Crystal; Space group; System; Method; Remark; Result
potassium bromide(211); Pm-3m; from the bulk band edges; ML-DFT-HSE06; -; ionization potential 6.3 eV
ScZr6Ru7(11-20); R-3; -; ML-DFT-r2SCAN; -; work function 3.9 eV
Ba2Ga6O11; Pnnm; -; ML-DFT-r2SCAN; -; mean electron mass 0.3 electron masses
WSn3; Pnma; (011) surface; ML-DFT-r2SCAN; -; work function 4.2 eV
Ba2Ge(001); P4/ncc; -; ML-r²SCAN+D4; -; work function 2.2 eV
WMo2O9(110); P-1; -; an ML model of the study of adsorption in HSE06 (starting from r²SCAN's structures); -; adsorption energy of OH by HSE06 2.2 eV
BaNi5Nb3; Cmcm; -; ML-DFT-r2SCAN; -; predicted band gap 0.0 eV
As-Se-Te-Sb glass (27 at.% Se, 16 at.% Te and 14 at.% Sb, balance As); -; -; ML-r²SCAN+D3; a learned potential made the glass; predicted gap without tail states 1.3 eV
amorphous Cr81Ni19 oxide; -; -; ML-r²SCAN+rVV10; a learned potential made the glass; Young's modulus 47 GPa
Se-Ge-As glass (37 at.% Ge and 11 at.% As, balance Se); -; -; ML-r²SCAN+D3; a learned potential made the glass; formation energy -0.1 eV/atom
ZrRh2IrB; P4/mmm; -; ML-r²SCAN+rVV10; -; mean linear thermal expansion at 300 K 7 ppm/K
Li4CdO3; P-1; -; ML-GW (G0W0 from HSE06); -; predicted band gap 5.1 eV
Sr6CaCl10; P-1; -; ML-DFT-HSE06; -; predicted band gap 1.1 eV
RbUVO6(001); P21/c; from the bulk band edges; ML-DFT-HSE06; -; ionization potential 7.4 eV
CsGa9Cu3(010); C2/m; -; an ML model of the study of adsorption in HSE06+D4 (starting from r²SCAN's structures); -; adsorption energy of H by HSE06+D4 -0.1 eV
TiIrPtZn; F-43m; -; ML-DFT-r2SCAN; -; plasma frequency 4.9 eV
Pd7Se4; P21212; -; ML-DFT-r2SCAN; -; energy of formation -0.3 eV per atom
In7Ni30Pd2Rh(01-14); P3m1; -; ML-BEEF-vdW, on RPBE's structures; -; adsorption energy of H by BEEF-vdW -0.5 eV
Fe6BAg; P4/mmm; -; ML-DFT-PBEsol; -; resistivity at 300 K 17 μΩ cm
Pt2GaCuO8; Cmmm; -; ML-DFT-r2SCAN; -; shear modulus 82 GPa
Sc6HfZr5; C2/m; -; ML-DFT-r2SCAN; -; energy of formation 0.1 eV per atom
AgNiPS3; P212121; nickel-on-silver antisite defect (NiAg); ML-DFT-HSE06; further charges may be stable; transition level above valence band (+1/0) 0.7 eV
amorphous Ge23As15Te47Se15; -; -; ML-r²SCAN with HSE06's shift; "a learned potential made the glass; this method failed a lab check"; predicted Tauc gap 0.8 eV
TaB; Pnma; -; ML-r²SCAN, quasi-harmonic to first order; -; mean linear thermal expansion at 300 K by r2SCAN 5 10⁻⁶/K
Ba3Ge5(010); Cmcm; -; ML-DFT-r2SCAN; -; surface energy 0.5 J/m²
Ba2Fe3Si10Os5; P21; -; ML-DFT-r2SCAN; -; plasma frequency 1.1 eV
NiTe2/monolayer Sb2Te3 junction; -; -; ML-r²SCAN+rVV10; -; unrelaxed work of separation 0.3 J/m²
Ac2Mn4Zn3Co3O14; P-3; -; ML-r²SCAN+U and HSE06; -; static permittivity 18
Si27.7Al5.8Ti2.9O50.9N12.7 glass; -; -; ML-DFT-r2SCAN; a learned potential made the glass; formation energy -2.5 eV/atom
Mg2ZrZn; P4mm; -; ML-DFT-r2SCAN; -; plasma frequency 4.4 eV
CsTl(SH)2; Ibam; -; ML-r²SCAN+rVV10; -; mean electron mass 0.4 electron masses
film of BaAu2O4(112) [I41/a] on Ca3BiN(100) [Pm-3m]; -; -; ML-r²SCAN+rVV10 with HSE06 band edges; -; valence offset (film less substrate) -2.2 eV